Formula & Symmetry & Theory & Intrinsic resistivity at 300 K [μΩ-cm] \\
\hline
Nd & P2₁/m, no. 11 & ML-PBEsol + spin-orbit coupling & 81 \\
Y₄Hf₂Sc₉Al₃N₉ & Cmmm, no. 65 & ML-DFT (PBEsol) & 39.0 \\
La₄GeP₃ & Cmmm, no. 65 & ML-DFT (r2SCAN) & 61 \\
ScAg₂Y & Fm-3m, no. 225 & ML-DFT (r2SCAN) & 23.6 \\